# Surrogate-model predictions for possibly hypothetical materials (not simulated directly)

## wurtzite-derived Zn$_3$WN$_4$, N$_{\mathrm{Zn}}$
ML-HSE results
remark: further charges may be stable
(0/-) thermodynamic transition level above the valence band edge: 1.72 eV

## Ba$_2$Ge in Pnma, K$_{\mathrm{Ba}}$
ML-r²SCAN with HSE06 band edges results
remark: further charges may be stable
(0/-) thermodynamic transition level above the valence band edge: 0.00 eV

## Ag$_3$Sn$_2$Ge$_3$As$_6$ in I$\bar{4}$3m, V$_{\mathrm{As}}$
ML-r²SCAN with HSE06 band edges results
remark: further charges may be stable
(0/-) thermodynamic transition level above the valence band edge: 0.01 eV

## Cs$_2$Zn$_4$V$_4$O$_{15}$ in C2/c, Cs$_{\mathrm{V}}$
ML-HSE results
remark: further charges may be stable
(0/-) thermodynamic transition level above the valence band edge: 2.25 eV